# Predictions of a model fitted to DFT for possibly hypothetical materials

Crystal & Symmetry & Theory & Predicted band gap [eV] \\
\hline
Ti2Mn3Al & P4/mmm & ML-r²SCAN & 0.00 \\
BiAuO2 & P212121 & ML-r²SCAN & 1.71 \\
orthorhombic TeIr2In6 & Immm, #71 & ML-r²SCAN & 0.00 \\
orthorhombic Zn3Fe7Ni13Pd2 & Immm, #71 & ML-r²SCAN & 0.00 \\